At the ML model of a dielectric-dependent hybrid + SOC level, β-Al1.5Ga0.5O3/β-AlIn0.5Ga0.5O3 on β-Al0.5Ga1.5O3(−201) (remark: this method failed a lab check) shows a valence band step from the second layer to the first layer of -0.7 eV.